Machine-learning estimates for materials that may not exist (not calculations):

We ran ML-r2SCAN with HSE06 band edges on a Zr-on-La substitution in La2 O2 Se1 (space group P-3m1) (in the growth that favours it most) (remark: further charges may be stable) and found that its defect formation energy E^f for a mid-gap Fermi level is -0.02 eV.

When the H interstitial in LiBa2ReN4 (lithium barium rhenium nitride) (space group P2_1/m) (in the growth that favours it most) is calculated with ML-r2SCAN with HSE06 band edges (remark: further charges may be stable), the defect formation energy E^f for a mid-gap Fermi level is 0.43 eV.